Q: What does ML-r2SCAN meta-GGA give for the beryllium–manganese anti-site defect pair in Ba₂MnBe₁₆ in R3m (charge: 0)?
A: The energy to exchange two nearby atoms is -0.27 eV.

Task: estimate the ML-r2SCAN meta-GGA result for the iron–thulium anti-site defect pair in TmSc₆Fe₈Si₅ in I4/mmm (charge: 0).
Answer: energy to exchange two nearby atoms 2.68 eV

Q: What does ML-r2SCAN meta-GGA give for Mo and Y on each other's sites in Y2Mo3Sn4 in P21/c (charge: 0)?
A: The energy to exchange two nearby atoms is 2.40 eV.

Task: estimate the ML-r2SCAN meta-GGA result for the nickel–carbon anti-site defect pair in Th₆NiC₄ in Cmcm (charge: 0).
Answer: energy to exchange two nearby atoms 0.44 eV

Task: estimate the ML-r2SCAN meta-GGA result for the gallium–magnesium anti-site defect pair in BaMg₃Ga₂ in C2/m (charge: 0).
Answer: energy to exchange two nearby atoms 0.57 eV

Task: estimate the ML-r2SCAN meta-GGA result for Fe and Ba on each other's sites in BaBFeO4 in Cmcm (charge: 0).
Answer: energy to exchange two nearby atoms 4.53 eV

Q: What does ML-r²SCAN+rVV10 give for Ba and S on each other's sites in BaCdS2 in Pnma (charge: 0)?
A: The energy to exchange two nearby atoms is 6.49 eV.

Task: estimate the ML-r2SCAN meta-GGA result for the manganese–hafnium anti-site defect pair in MgHfMn₂ in Pmc2₁ (charge: 0).
Answer: energy to exchange two nearby atoms 0.86 eV

Task: estimate the ML-r²SCAN+rVV10 result for the indium–tellurium anti-site defect pair in indium monotelluride in R3̄m (charge: 0).
Answer: energy to exchange two nearby atoms 2.65 eV

Q: What does ML-r2SCAN meta-GGA give for the dysprosium–strontium anti-site defect pair in Sr₂DyTaS₆ in P2₁/c (charge: 0)?
A: The energy to exchange two nearby atoms is 1.06 eV.

Q: What does ML-r2SCAN meta-GGA give for the barium–strontium anti-site defect pair in Sr₂BaBN₃ in P4/mmm (charge: 0)?
A: The energy to exchange two nearby atoms is 0.06 eV.

Q: What does ML-r2SCAN meta-GGA give for the germanium–niobium anti-site defect pair in niobium digermanide in I4/mmm (charge: 0)?
A: The energy to exchange two nearby atoms is 3.86 eV.

Task: estimate the ML-r2SCAN meta-GGA result for Te and Ag on each other's sites in Ba4AgTe2O6F7 in P-3m1 (charge: 0).
Answer: energy to exchange two nearby atoms 3.16 eV

Task: estimate the ML-r2SCAN meta-GGA result for H and N on each other's sites in C18H12N2O4 in P-1 (charge: 0).
Answer: energy to exchange two nearby atoms 1.35 eV

Q: What does ML-r2SCAN meta-GGA give for the molybdenum–aluminum anti-site defect pair in V₅MoAl₂ in P4̄m2 (charge: 0)?
A: The energy to exchange two nearby atoms is 0.48 eV.

Task: estimate the ML-r2SCAN meta-GGA result for the platinum–gallium anti-site defect pair in Sr₂Pt₃GaSi₄ in P4̄m2 (charge: 0).
Answer: energy to exchange two nearby atoms -0.13 eV